Machine-learning estimates, not calculations

Crystal & Theory & Remark & Work of separation [J/m²] \\
\hline
V$_2$C(110) (ζ-Fe2N type)–La(001) interface & estimated r2SCAN+rVV10 & this method has passed no lab check, and failed one on pairs that react & 3.04 \\
Ni$_3$C(01$\bar{1}$2) [R$\bar{3}$c] with a CoSn(10$\bar{1}$0) [P6/mmm] overlayer & estimated r2SCAN+rVV10 & - & 3.25 \\
Ru$_2$Si(010) [Pnma] with an Yb$_3$Si$_5$(10$\bar{1}$1) [P$\bar{6}$2m] overlayer & estimated r2SCAN+rVV10 & - & 3.38 \\
ThN(100) [Fm$\bar{3}$m] with a Mo$_5$Ge$_3$(100) [I4/mcm] overlayer & estimated r2SCAN+rVV10 & - & 2.64 \\
Co(0001) [P6$_3$/mmc] with a Nb$_5$N$_6$(0001) [P6$_3$/mcm] overlayer & estimated r2SCAN+rVV10 & - & 2.7 \\
Pna21 CdP2(010) on Fm-3m Rb2PtCl6(100) & estimated r2SCAN+rVV10 & - & 0.52 \\
MoO$_3$(100) [Pnma] with a TiIr$_3$(110) [Pm$\bar{3}$m] overlayer & estimated r2SCAN+rVV10 & this method failed a lab check: work of separation & 2.05 \\
TiH$_2$(101) [I4/mmm] with a NbN(10$\bar{1}$1) [P$\bar{6}$m2] overlayer & estimated r2SCAN+rVV10 & - & 3.1 \\
R-3m SnSb2Te4(0001) on P-3m1 SrMg2As2(0001) & estimated r2SCAN+rVV10 & - & 0.55 \\
ThN(111) [Fm$\bar{3}$m] with a TaN(100) [Fm$\bar{3}$m] overlayer & estimated r2SCAN+rVV10 & - & 2.71 \\
MgTe$_2$(110) [Pa$\bar{3}$] with a ScF$_3$(110) [Pm$\bar{3}$m] overlayer & estimated r2SCAN+rVV10 & - & 0.92 \\
SrF$_2$(111) [Fm$\bar{3}$m] with a NaBr(100) [Fm$\bar{3}$m] overlayer & estimated r2SCAN+rVV10 & - & 0.25 \\
TiRu(111) [Pm$\bar{3}$m] with a PtSn(10$\bar{1}$1) [P6$_3$/mmc] overlayer & estimated r2SCAN+rVV10 & - & 3.92 \\
Ta$_5$Si$_3$(110) [I4/mcm] with a Pt$_2$Si$_3$(0001) [P6$_3$/mmc] overlayer & estimated r2SCAN+rVV10 & - & 3.64 \\
YAlO$_3$(010) (orthorhombic perovskite type)–Pt(001) interface & estimated r2SCAN+rVV10 & this method failed a lab check: a work of adhesion's change between two substrates & 2.41 \\
Cu$_3$NbSe$_4$(100) [P$\bar{4}$3m] with a Ti$_3$AlC(100) [Pm$\bar{3}$m] overlayer & estimated r2SCAN+rVV10 & this method failed a lab check: work of separation & 2.04 \\
Fe$_2$O$_3$(0001) [R$\bar{3}$c] with a MgPdF$_6$(0001) [R$\bar{3}$] overlayer & estimated r2SCAN+rVV10 & - & 1.25 \\
LaMg$_3$(100) [Fm$\bar{3}$m] with a NbO(100) [Pm$\bar{3}$m] overlayer & estimated r2SCAN+rVV10 & - & 2.05 \\
Pmc21 ScAlN2(010) [wurtzite (10-10)] on P41212 SiO2(100) & estimated r2SCAN+rVV10 & - & 3.47 \\
MoTe$_2$(001) [P2$_1$/m] with a Ta$_4$AlC$_3$(0001) [P6$_3$/mmc] overlayer & estimated r2SCAN+rVV10 & - & 1.74 \\
MgPd(110) [Pm$\bar{3}$m] with a SrGa$_4$(103) [I4/mmm] overlayer & estimated r2SCAN+rVV10 & - & 1.86 \\
P63/mmc Os(10-11) on Pbam Ru5Si3(010) & estimated r2SCAN+rVV10 & - & 5.25 \\
RbPrSe$_2$(0001) [R$\bar{3}$m] with a TiH$_2$(112) [I4/mmm] overlayer & estimated r2SCAN+rVV10 & this method failed a lab check: work of separation & 0.33 \\
ZrSiSe(001) [P4/nmm] with a Ti$_2$AlC(0001) [P6$_3$/mmc] overlayer & estimated r2SCAN+rVV10 & - & 2.82 \\